1. R-3m MgAl2Se4(0001) on Pnma SrLu2O4(001): ML-r2SCAN+rVV10 (remark: this method failed a lab check) work of separation per unit area 0.37 J/m²